Estimated by a model fitted to DFT

Compound, Symmetry, Case, Theory, Remark, Result
monoclinic HfO2, -, Mn_Hf-V_Hf complex, surrogate HSE06, shallow levels aren't counted, (-5/-6) level measured from the valence band maximum 3.9 eV
bixbyite In2O3, Ia-3, Mn at a site normally held by In and substitutional S on the O site on neighbouring sites, ML-HSE06, shallow levels aren't counted, ε(+4/+2) above the valence band maximum 0.7 eV
diamond, -, Co at an interstitial site directly beside a single O atom replacing C, surrogate HSE06, shallow levels aren't counted, ε(0/-1) referenced to the valence band edge 3.16 eV
hexagonal La2O3, -, nearest-neighbour pair of the Nb-on-La substitution and a single C atom replacing La, ML-predicted HSE06, shallow levels aren't counted, ε(+1/-1) referenced to the valence band edge 3.89 eV
α-Al2O3, R-3c, nearest-neighbor pair of interstitial manganese and a Cr_i interstitial, ML-HSE06, shallow levels aren't counted, position of the 0/-1 level above the VBM 7.19 eV
rutile GeO2, -, Cl interstitial next to a H_i interstitial, ML-predicted HSE06, shallow levels aren't counted, E(+2/0) − E_VBM 2.49 eV
monoclinic ZrO2, P21/c, N on O's site next to interstitial Be, ML-estimated HSE06, shallow levels aren't counted, +6/+1 ionization level above the VBM 1.26 eV
cubic InP, F-43m, single Be atom replacing In adjacent to a single Ag atom replacing In, ML-estimated HSE06, shallow levels aren't counted, transition level above valence band (-1/-2) 0.51 eV
wurtzite AlN, P63mc, Ba substituting for Al next to a N_i interstitial, estimated HSE06, shallow levels aren't counted, thermodynamic charge transition level (+2/+1) from the valence band 1.36 eV
rhombohedral LaAlO3, -, nearest-neighbor pair of an In_La substitution and Hf replacing an Al atom, estimated HSE06, shallow levels aren't counted, transition level above valence band (+2/+1) 0.02 eV
monoclinic Ga2O3, -, complex of C at a Ga site and a Zn_Ga substitution, ML-predicted HSE06, shallow levels aren't counted, ε(+2/+1) referenced to the valence band edge 0.47 eV
2H-MoS2, -, As occupying one Mo site immediately neighbouring one Hf atom in place of a host Mo atom, ML-estimated HSE06, shallow levels aren't counted, transition level above valence band (-2/-3) 1.23 eV
fluorite CaF2, -, nearest-neighbour configuration of the Re_Ca substitutional defect and Zr substituting for Ca, ML-estimated HSE06, shallow levels aren't counted, ε(+5/+4) above the valence band maximum 2.12 eV
HfSiO4, I41/amd, nearest-neighbour configuration of Fe occupying one Si site and substitutional Ti on the Hf site, ML-HSE06, shallow levels aren't counted, position of the +1/0 level above the VBM 1.04 eV
"SiGe, ordered as zinc blende (the real alloy is random)", -, Mg on the Ge sublattice and Mg on the Ge sublattice on neighbouring sites, ML-predicted HSE06, shallow levels aren't counted, "0/-2 level, VBM-referenced 0.43 eV"
Si-I, -, interstitial Fe beside a C_i interstitial, ML-predicted HSE06, shallow levels aren't counted, (0/-1) level measured from the valence band maximum 1.04 eV